Formula, Symmetry, System, Method, Remark, Result
tetragonal Zn3BeO4, "I-42m, tetragonal", -, ML-HSE, -, predicted band gap 3.44 eV
orthorhombic SmPtAl, "Pnma, orthorhombic", -, ML-r²SCAN, -, shear modulus of elasticity 35.9 GPa
GaSeS glass (atomic ratio Ga:Se:S = 47:22:31), -, -, ML-r2SCAN+D3, a learned potential made the glass, formation energy per atom -0.69 eV atom⁻¹
iridium(110)/1L-BiOCl junction, -, -, ML-r2SCAN+rVV10, -, unrelaxed work of adhesion 0.78 J/m^2
triclinic H21C22S2N3Cl4O12, "P-1, triclinic", -, ML-r2SCAN+rVV10, -, hole effective mass 12.2 m0
hexagonal carbon, "P6_3/mmc, hexagonal", dilute solid solution of tungsten, ML-r2SCAN+rVV10, -, impurity solution energy relative to its pure element 4.81 eV
rhombohedral TlIn2FeF6, "R-3, rhombohedral", -, ML-r²SCAN, -, predicted band gap 1.49 eV
AgPdSbSe3, P212121, -, ML-evGW0, -, predicted band gap 1.02 eV
orthorhombic La2CuAlSe5, "Cmc2_1, orthorhombic", -, ML-HSE, -, predicted band gap 1.49 eV
a-SiO2 covered by CuW, -, -, ML-r²SCAN, a learned potential made the glass; this method failed a lab check, gate electrode EWF 4.03 eV
Ba2Zn7O9, P2/m, -, ML-HSE, -, predicted band gap 3.02 eV
monoclinic ordered CoSb0.75As0.25, "P2_1, monoclinic", -, ML-r2SCAN+D4, -, shear modulus of elasticity 78 GPa
interface between platinum(111) and C-terminated antiperovskite-type Ti3AlC(001), -, -, ML-r2SCAN+rVV10, this method failed a lab check, separation work 4.77 J/m^2
amorphous Nb75Ni14Ta11 oxide, -, -, ML-r2SCAN+rVV10, a learned potential made the glass, modulus of elasticity in tension 72 GPa
Pd(001) on La2O3(0001) (A-type sesquioxide structure), -, -, ML-r2SCAN+rVV10, this method failed a lab check, separation work 1.36 J/m^2
orthorhombic disodium metasilicate, "Cmc2_1, orthorhombic", -, ML-r²SCAN, -, E_form -2.57 eV atom⁻¹
PtSn on diamond(001), -, -, ML-r2SCAN with HSE06 band edges, this method failed a lab check, n-type barrier height 4.59 eV
palladium, -, dilute solid solution of phosphorus, ML-r²SCAN, -, impurity solution energy relative to its pure element -0.94 eV
"Hf–Zr–Si–Ta–O glass (16.7 at.% Hf, 7.5 at.% Zr, 4.6 at.% Si, 3.9 at.% Ta and 67.3 at.% O)", -, -, ML-r2SCAN with HSE06's shift, a learned potential made the glass; this method failed a lab check, predicted optical band gap (Tauc) 5.13 eV
K2ScSbTe4, R-3m, -, ML-r2SCAN+rVV10, -, E_form -1.04 eV atom⁻¹
orthorhombic ordered Na0.5K0.5OH, "Fdd2, orthorhombic", -, ML-r2SCAN+rVV10, -, shear modulus of elasticity 16.2 GPa
orthorhombic Ca8NbV3Sn3Au9, "Pmma, orthorhombic", -, ML-r²SCAN, -, free-carrier plasma frequency 2.13 eV
magnesium in copper at 600 K, -, -, ML-r²SCAN, -, intergranular segregation free energy -0.46 eV
"In–Sn–Zr–Zn–O glass (12.7 at.% In, 11.6 at.% Sn, 7.1 at.% Zr, 6 at.% Zn and 62.5 at.% O)", -, -, ML-r²SCAN, a learned potential made the glass, zero-frequency dielectric constant 16.8
monoclinic hafnyl sulfate, "C2/c, monoclinic", "interchange of one Hf atom and one S atom, charge: 0", ML-r²SCAN, -, swap energy ΔE_swap for two nearby atoms 4.66 eV
cubic Co4ZnAl3, "Im-3m, cubic", -, ML-r²SCAN, -, shear modulus of elasticity 124 GPa
hexagonal SmPdHg, "P-62m, hexagonal", -, ML-r²SCAN, -, free-carrier plasma frequency 3.54 eV
rhombohedral ZnInSbTe, "R3m, rhombohedral", -, "ML-HSE06 with spin-orbit coupling where it matters, averaged at 300 K, over all directions", -, direction-averaged hole mass from HSE06 0.288 m0
amorphous SiO2/HfO2 with an oxide layer of 75% Pr and 25% Ga, -, -, ML-r²SCAN, a learned potential made the glass; this method failed a lab check; the HfO2 is largely crystalline, threshold-voltage change (ΔVTH) -0.487 V
CrB-type nickel monoboride (110) on a rhombohedral Y6WO12(01-12) substrate, -, -, ML-r2SCAN+rVV10, this method failed a lab check, ideal work of separation (W_sep) 1.62 J/m^2
monoclinic Ba5Rh2, "C2/c, monoclinic", -, ML-r²SCAN, -, free-carrier plasma frequency 1.61 eV
R-3c Ti2O3(11-20) on Fm-3m K2Se(111), -, -, ML-r2SCAN+rVV10 with HSE06 band edges, this method failed a lab check, n-type barrier height 0.70 eV